# Values estimated by a neural network for real and hypothetical materials (not simulated directly)

Crystal & Symmetry & Theory & Remark & Predicted band gap [eV] \\
\hline
Cs$_{3}$Pm$_{2}$Gd$_{4}$Ag$_{9}$Te$_{15}$ & P6$_{3}$, hexagonal & ML-r2SCAN+rVV10 & 4f levels left out & 1.11 \\
Y$_{3}$InSn$_{2}$ & Immm, orthorhombic & ML-DFT (r2SCAN) & - & 0.00 \\
Ca$_{7}$HgGe$_{8}$O$_{24}$ & I4/mmm, tetragonal & ML-r2SCAN+rVV10 & - & 1.89 \\
YPt$_{6}$P$_{4}$ & P$\bar{6}$m2, hexagonal & ML-DFT (r2SCAN) & - & 0.00 \\
Cs$_{3}$PuCo$_{3}$Tc$_{2}$Br$_{18}$ & P2$_{1}$/m, monoclinic & ML-r2SCAN+U & - & 1.05 \\
Nb$_{2}$V$_{3}$Mo$_{6}$ & C2/m, monoclinic & ML-DFT (r2SCAN) & - & 0.00 \\
Fe4Cu4Ge7SeO24 & Amm2 & ML-r2SCAN+U & - & 0.48 \\
Ni$_{2}$MgMoO$_{6}$ & P2$_{1}$/c, monoclinic & ML-r2SCAN+U & - & 2.07 \\
RbKLiCl3 & Cmcm & ML-r2SCAN+rVV10 & - & 5.73 \\
Zr3V3Zn & Cmcm & ML-DFT (r2SCAN) & - & 0.00 \\
Be2Pt2Tb & P4/nmm, #129 & ML-DFT (r2SCAN) & 4f levels left out & 0.00 \\
Fe$_{2}$CuO$_{3}$ & C2/m, monoclinic & ML-DFT (r2SCAN) & - & 0.08 \\
Ca$_{6}$Zn$_{23}$Sn & Fm$\bar{3}$m, cubic & ML-DFT (r2SCAN) & - & 0.00 \\
YSb2Ag & Cmcm & ML-DFT (r2SCAN) & - & 0.00 \\
LiMg$_{4}$V$_{3}$N$_{8}$ & P$\bar{4}$, tetragonal & ML-DFT (r2SCAN) & - & 1.91 \\
LaZn$_{2}$AsN & Cmcm, orthorhombic & ML-DFT (r2SCAN) & - & 0.00 \\